Estimates, from a fitted model

For each compound: ML-estimated direct band gap [eV]; ML-estimated heat of formation [eV/atom]; ML-estimated highest optical phonon frequency [cm⁻¹]
CuMoO2 is 2.22, -1.4, 749
MnSiS3 is 2.68, -0.9, 607
Eu3CrHO5 is 1.48, -2.8, 866
Tb1.98Fe0.02O3 is 4.82, -3.8, 596
CdTb2Te4 is 0.94, -1.3, 169
Sn3P3Ir is 1.08, -0.40, 359
K3Al3InP5 is 2.30, -0.70, 456
RhLi6O2SeCl3 is 3.04, -1.8, 605